Values estimated by a neural network (not simulated directly)

Ta5Ti3C4(011) (space group #26) by ML-r2SCAN -> work function 3.76 eV
dicobalt boride(103) (space group #140) by ML-r2SCAN -> work function 4.72 eV
Fe4C(2-1-12) (space group #149) by ML-r2SCAN -> work function 4.26 eV
RuLaSi(001) (space group #129) by ML-r2SCAN -> work function 2.26 eV